In3Ga3As2Se6 (P2), P on Se's site, in the growth that favours it most
functional: ML-r2SCAN with HSE06 band edges
remark: further charges may be stable
formation energy (E_F = E_g/2): 0.80 eV

KVOBr4 (C2), Se substituting for Br (Se_Br)
functional: ML-r2SCAN with HSE06 band edges
remark: further charges may be stable
(-1/0) level relative to the valence band maximum: 1.43 eV

Ni0.51Si0.37B0.12 glass
functional: ML-r²SCAN
remark: a learned potential made the glass
mass per unit volume: 6.26 g/cm³

Li2Ni5Sn26 (Cmmm), (311) surface
functional: ML-RPBE
DFT-RPBE adsorption energy E_ads of O: 0.26 eV

Ni3Ga6TeO15 (R32)
functional: ML-r2SCAN+U
K_0: 201 GPa

Mg7ZnIn3Hg6Pd15 (C2/m)
functional: ML-r²SCAN
modulus of rigidity (G): 28.9 GPa

interface of MgS1−xSex (x = 0.8125) with InxAl1−xAs (x = 0.5625) grown on InP(001)
functional: ML-HSE06 + SOC
remark: this method failed a lab check
conduction-band offset (In0.5625Al0.4375As minus MgS0.1875Se0.8125): -0.55 eV

intermetallic Mn3Ir (Pm-3m), Ir_Mn–Mn_Ir double antisite, charge: 0
functional: ML-r²SCAN
close anti-site pair energy: 0.91 eV